{"formula": "hexagonal MoP (10-11) grown on tetragonal Sn (110)", "xc": "ML-r2SCAN+rVV10", "work function of MoP minus that of Sn [eV]": -0.17}
{"formula": "P4/mmm MnIr(110) on Fm-3m TbTe(100)", "xc": "ML-r2SCAN+rVV10", "work function of MnIr minus that of TbTe [eV]": 1.56}
{"formula": "tetragonal Ni2B (110) grown on orthorhombic Ag3Sn (001)", "xc": "ML-r2SCAN+rVV10", "work function of Ni2B minus that of Ag3Sn [eV]": 0.42}
{"formula": "cubic Fe (110) grown on cubic PdCu3 (100)", "xc": "ML-r2SCAN+rVV10", "work function of Fe minus that of PdCu3 [eV]": 0.22}
{"formula": "cubic FeNi3 (100) grown on hexagonal Mg (0001)", "xc": "ML-r2SCAN+rVV10", "work function of FeNi3 minus that of Mg [eV]": 1.05}
{"formula": "cubic LaMg (110) grown on tetragonal NbTe4 (110)", "xc": "ML-r2SCAN+rVV10", "work function of LaMg minus that of NbTe4 [eV]": -0.78}
{"formula": "pyrite CuS2 (110) grown on orthorhombic YGe (001), lattice match 2", "xc": "ML-r2SCAN+rVV10", "work function of CuS2 minus that of YGe [eV]": 2.14}
{"formula": "hexagonal TaSi2 (0001) grown on tetragonal Sr2Nb5O9 (001)", "xc": "ML-r2SCAN+rVV10", "work function of TaSi2 minus that of Sr2Nb5O9 [eV]": 1.49}
{"formula": "P63/mmc Tl(10-10) on Fm-3m Au(100)", "xc": "ML-r2SCAN+rVV10", "work function of Tl minus that of Au [eV]": -1.46}
{"formula": "Mn5Si3-type Ti5Si3 (10-10) grown on pyrite-type PdSb2 (100)", "xc": "ML-r2SCAN+rVV10", "work function of Ti5Si3 minus that of PdSb2 [eV]": -1.02}
{"formula": "P63/mmc Zn(0001) on Fm-3m Pd(110)", "xc": "ML-r2SCAN+rVV10", "work function of Zn minus that of Pd [eV]": -0.63}
{"formula": "tetragonal MnAl (001) grown on hexagonal YCu5 (0001)", "xc": "ML-r2SCAN+rVV10", "work function of MnAl minus that of YCu5 [eV]": -0.52}